Estimates, from a fitted model

# ML-estimated Debye temperature Θ_D [kelvins]; ML-estimated total thermal conductivity [W/m·K]; ML-estimated highest phonon frequency [meV]
Fe0.07Ni0.93 = 461, 96, 36.8
BaFe2In2 = 209, 4.25, 26.0
SrGe4 = 267, 9.3, 27.0
Y2GeN = 424, 16.4, 52.9
BaScZn2Sb2P = 244, 1.35, 37.5
Sm(RhGe)2 = 318, 18.4, 34.5
tribarium diantimonide = 158, 0.95, 16.3
LaGe3Ru = 299, 20.5, 34.7
La0.7Dy0.3Cu0.4Te2 = 204, 0.78, 22.4
Sr2CuTe0.08W0.92O6 = 362, 2.48, 106
RbSn2 = 157, 1.19, 21.3
As7Pd20 = 210, 11.5, 29.8
GdSnIr = 235, 8.9, 25.6
Mo0.99Zr0.01B2 = 764, 78, 109
CsPb2 = 98.3, 1.27, 14.9
cubic Mo0.2Pd0.8 (Fm-3m, cubic) = 323, 22.6, 26.3
K3B2P3 = 247, 3.30, 146
V3Bi2Ge3 = 268, 3.25, 35.4
BaIn4 = 188, 21.3, 17.9
ErPdGe = 275, 13.0, 28.1
B0.96O0.04 = 1293, 55, 152
BaPtAs3 = 247, 8.4, 29.0
Hf0.48Ti0.52 = 264, 21.4, 20.5
CeCr2As2 = 279, 6.7, 33.7